Estimated by a model fitted to DFT

formula & method & remark & ideal work of separation (W_sep) [J m⁻²] \\
\hline
W(110)–Li2SiO3(100) (lithium metasilicate type) interface & estimated r2SCAN+rVV10 & this method failed a lab check: a work of adhesion's change between two substrates & 0.77 \\